# Machine-learning estimates

Q: What does ML-r2SCAN give for M′-type neodymium tantalate (temperature: 300 K)?
A: The ρc_v is 2.4 MJ/(m³ K).

Task: estimate the ML-r2SCAN+rVV10 result for Cs2Sr3S4 in P63/mmc (temperature: 300 K).
Answer: ρc_v 1.2 MJ/(m³ K)

Q: What does ML-r2SCAN give for Sr4Nb2WO12 in R3m (temperature: 300 K)?
A: The ρc_v is 2.5 MJ/(m³ K).

Q: What does ML-r2SCAN+rVV10 give for Cd10Te8SeO in R3m (temperature: 300 K)?
A: The ρc_v is 1.3 MJ/(m³ K).

Q: What does ML-r2SCAN give for lutetium tantalate in P2/c (temperature: 300 K)?
A: The ρc_v is 2.7 MJ/(m³ K).

Task: estimate the ML-r2SCAN result for AlGeO3 in P-31m (temperature: 300 K).
Answer: ρc_v 2.4 MJ/(m³ K)

Task: estimate the ML-r2SCAN result for TmBi2O4I in P1 (at 300 K).
Answer: ρc_v 1.9 MJ/(m³ K)

Task: estimate the ML-r2SCAN result for SrCa4Se3O16 in Pmmn (temperature: 300 K).
Answer: ρc_v 2.2 MJ/(m³ K)